Machine-learning estimates, not calculations

formula  functional  remark  ideal work of separation [J/m2]
Rb₂TeCl₆ (111) (Fm3̄m) covered by HfTe₂ (0001) (P3̄m1)  ML-predicted r2SCAN+rVV10  this method failed a lab check: work of separation  0.21
Zr₃AlN (001) (Cmcm) covered by Ag₃Sn (001) (Pmmn)  ML-predicted r2SCAN+rVV10  -  2.26